Formula  Space group  Theory  Result
As2TeO6F2  P-3  ML-r²SCAN+rVV10 shifted to the HSE06 gap  direct-transition absorption onset at α = 1 × 10⁴ cm⁻¹ 4.50 eV
monoclinic Sr2V6O17  P21, No. 4  ML-r²SCAN+rVV10  cohesion energy 6.01 eV per atom
orthorhombic Ti4MnFe4Tc3  Imma, No. 74  ML-DFT (r2SCAN)  resistivity–mean free path product (ρλ) 17.2 ×10⁻¹⁶ Ω m²
P-3m1 CaI2(0001)/R-3c Al2O3(11-23)  -  ML-r²SCAN+rVV10  shortest distance across the interface 3.04 Å
UOsAs2  Pmm2  ML-DFT (r2SCAN)  shear wave velocity 2.39 km s⁻¹
tetragonal Zr3SiO8  I-42m, No. 121  ML-PBE0, of the electrons alone, at long wavelengths  birefringence magnitude 0.062
tetragonal La2Pt3GaAl4  P-4m2, No. 115  ML-DFT (r2SCAN)  dip reflectivity R_dip 45.1 %
Fm-3m TbAs(100) on C2/m As2Te3(201)  -  ML-r²SCAN+rVV10  shortest distance across the interface 2.94 Å
monoclinic Sc3SiBi4S3  Cm, No. 8  ML-DFT (r2SCAN)  optical absorption per unit volume of a small spherical particle in water between 700 and 1350 nm 5.56 μm²/μm³
Ca2Au4ZnGa3  P-4m2  ML-DFT (r2SCAN)  unscreened Drude plasma frequency ħω_p 5.46 eV
cubic Ti7Sb9  F-43m, No. 216  ML-r²SCAN+rVV10  total magnetic moment per atom 0.001 μ_B/atom
monoclinic LaMn3Cr4Te12  P2, No. 3  ML-DFT (r2SCAN)  maximum local magnetic moment 4.3 Bohr magnetons
LiCl  P63mc  ML-DFT (r2SCAN)  electron effective mass mn* (density of states) 0.47 m₀
Y3ZnSiSn2Ge3  R3  ML-DFT (r2SCAN)  reflectance at 450 nm 54.5 %
orthorhombic MgSrZnP2  Cmc21, No. 36  ML-r²SCAN and r²SCAN+rVV10  ε_ionic 7.1
Fr2RbF3  Immm  ML-r²SCAN and HSE06  ε_ionic 6.2